Approximate values from a learned model for materials that may not exist.

At the ML-r2SCAN+rVV10 level, the cubic ScPt₃(111)/orthorhombic Cu₃Ge(001) interface shows a shortest nearest-neighbour distance across the interface of 2.48 angstrom. According to ML-DFT (r2SCAN), Br5 N2 Pr4 (space group Immm) has a reflectance at a wavelength of 450 nm of 16.8 %.